glassy 64.1SiO₂-27.2TiO₂-8.7Y₂O₃ (mol%) by ML-r²SCAN (remark: a learned potential made the glass) → DC dielectric constant 8.7
glassy 61.5In₂O₃-27.9SnO₂-8.2MgO-2.5Ga₂O₃ (mol%) by ML-r²SCAN (remark: a learned potential made the glass) → DC dielectric constant 15.6
glassy 35.1In₂O₃-64.9SiO₂ (mol%) by ML-r²SCAN (remark: a learned potential made the glass) → DC dielectric constant 9.5
amorphous Lu50Hf39Si11 oxynitride with 13% N by ML-r²SCAN (remark: a learned potential made the glass) → DC dielectric constant 16.6
glassy 30.5Al₂O₃-25.8In₂O₃-43.8ZnO (mol%) by ML-r²SCAN (remark: a learned potential made the glass) → DC dielectric constant 12.0
glassy Ta₂₆Se₇₄ by ML-r²SCAN (remark: a learned potential made the glass) → DC dielectric constant 14.8
glassy 37.9B₂O₃-34.5SiO₂-27.6TiO₂ (mol%) by ML-r²SCAN (remark: a learned potential made the glass) → DC dielectric constant 5.36
glassy Ge₂₅Sb₂₄Se₅₁ by ML-r²SCAN (remark: a learned potential made the glass) → DC dielectric constant 21.9